Approximate values: calculated results with some random noise added.

The approximate HSE06 number for the E_b for neutral defects (isolated defects minus complex) of B on Si's site next to P on Si's site in HfSiO4 (I41/amd) is about 5.8 eV.
If approximate HSE06 is used for a nearest-neighbor N_O–Zn_In pair in bixbyite indium(III) oxide (Ia-3), the resulting E_b for neutral defects (isolated defects minus complex) is about 1.3 eV.
Q: What is the approximate HSE06 E_b for neutral defects (isolated defects minus complex) for B on Al's site next to C on N's site in wurtzite AlN (P63mc)? A: 0.7 eV.
Method: approximate HSE06; property: E_b for neutral defects (isolated defects minus complex); structure: a nearest-neighbor F_N–O_N pair in wurtzite gallium(III) nitride (P63mc); value: 0.15 eV.
Approximate HSE06 E_b for neutral defects (isolated defects minus complex) for a nearest-neighbor P_Ge–O_i pair in diamond-cubic germanium (Fd-3m): about -0.30 eV.
The approximate HSE06 number for the E_b for neutral defects (isolated defects minus complex) of a nearest-neighbor Si_Zr–Si_Zr pair in m-zirconium dioxide is 0.75 eV.
For a nearest-neighbor Se_Si–N_i pair in silicon-I, the E_b for neutral defects (isolated defects minus complex) at the approximate HSE06 level of theory is about 2.01 eV.
Next is a nearest-neighbor P_Si–V_Si pair in zircon-type ZrSiO4 (remark: P_Si–v_Si can rearrange into a lower defect; v_Si(0) can rearrange into a lower defect; the host may rearrange around v_Si(0); v_Si can rearrange into a lower defect), where approximate HSE06 puts the E_b for neutral defects (isolated defects minus complex) at 3.92 eV.
The value we adopt for the approximate HSE06 E_b for neutral defects (isolated defects minus complex) of a nearest-neighbor Al_Ti–La_Sr pair in tetragonal STO (I4/mcm) (remark: sensitive to the host's soft mode; the perfect host can distort, which the reference lacks) is about 3.10 eV.
The approximate HSE06 number for the E_b for neutral defects (isolated defects minus complex) of Ge on Si's site next to P on Si's site in diamond cubic Si (Fd-3m) is 0.36 eV.
In the approximate HSE06 description of a nearest-neighbor Ga_Zn–V_Zn pair in wurtzite zinc(II) oxide (P63mc), the E_b for neutral defects (isolated defects minus complex) is 2.23 eV.
